Surrogate-model predictions

| Crystal | Space group | Case | Functional | Remark | Result |
|---|---|---|---|---|---|
| monoclinic ZrO2 | P21/c | Cl at an O site paired with an extra, interstitial Ni atom | estimated HSE06 | shallow levels aren't counted | +1/0 level, VBM-referenced 4.65 eV |
| Al2O3 | R-3c | iodine migration by the vacancy mechanism, corundum, on O's site, paired with a vacancy of O, charge +1 | ML-estimated HSE06 | - | migration enthalpy 4.76 eV |
| monoclinic HfO2 | P21/c | nearest-neighbour pair of one C atom in an interstitial position and an interstitial Cu atom | ML-predicted HSE06 | - | binding energy with pair and constituents neutral 2.48 eV |
| 3C-SiC | - | Cl_C-Re_C pair | estimated HSE06 | - | pair binding energy (Cl_C(+1) + Re_C(0) → Cl_C–Re_C(+1)) 0.65 eV |
| wurtzite GaN | - | Mn on Ga's site next to interstitial K | ML-HSE06 | - | charge-conserving binding energy for Mn_Ga(0) + K_i(+1) → Mn_Ga–K_i(+1) 0.31 eV |
| w-AlN | - | complex of a zirconium dopant on an aluminum site and vanadium at an interstitial site | ML-estimated HSE06 hybrid DFT | - | E_bind for (Zr(Al)–vanadium(i))^{1+} formed from Zr(Al)^{1+} + vanadium(i)^{0} (isolated defects minus complex) 0.99 eV |